Surrogate-model predictions

Compound  Space group  Case  Functional  Migration barrier [eV]
ZnTe  -  diffusion of interstitial gold, q = -1  ML-predicted HSE06  0.81
SiC  P6₃mc  vacancy-assisted diffusion of substitutional zirconium on silicon sites, 4H, q = +2  ML-estimated r2SCAN  5.32
Al₂O₃  R3̄c  diffusion of interstitial silver, corundum, q = 0  surrogate r2SCAN  1.33
CdTe  -  diffusion of interstitial nitrogen, q = +1  estimated r2SCAN  0.82
GaP  F-43m  S migration by the interstitial mechanism, zinc-blende, charge 0  ML-estimated r2SCAN  1.01
AlAs  F-43m  Br migration by the interstitial mechanism, zinc-blende, charge -1  ML-predicted r2SCAN  1.12
HfO₂  Pca2₁  diffusion of interstitial phosphorus, polar orthorhombic, q = +3  ML-HSE06  1.71
ZrSiO4  I41/amd  Cl migration by the vacancy mechanism, zircon-type, on O's site, paired with a vacancy of O, charge +1  ML-estimated r2SCAN  4.07
ZnS  F-43m  Hf migration by the interstitial mechanism, zinc-blende, charge +1  ML-estimated HSE06  1.43
HfSiO₄  I4₁/amd  diffusion of interstitial rhenium, zircon-type, q = +2  estimated r2SCAN  1.05
ZrO₂  P2₁/c  vacancy-assisted diffusion of substitutional gallium on oxygen sites, monoclinic, q = +1  estimated r2SCAN  2.73
ZnSe  -  vacancy-assisted diffusion of substitutional silicon on zinc sites, q = 0  ML-r2SCAN  1.9
BeO  P6₃mc  diffusion of interstitial scandium, wurtzite, q = +1  estimated r2SCAN  1.19
Si₂N₂O  Cmc2₁  diffusion of interstitial molybdenum, orthorhombic, q = +3  estimated r2SCAN  0.92
ZrN  Fm3̄m  vacancy-assisted diffusion of substitutional gallium on nitrogen sites, rock-salt  ML-predicted r2SCAN  3.89
SnO  P4/nmm  diffusion of interstitial molybdenum, tetragonal, q = +2  estimated r2SCAN  0.99